Estimated by a model fitted to DFT

Li(110) on Sr-ended SrSnO3(010) (orthorhombic perovskite structure) was studied in surrogate r²SCAN+rVV10 (remark: this method failed a lab check: a work of adhesion's change between two substrates), where its work of separation equals 1.1 J m⁻².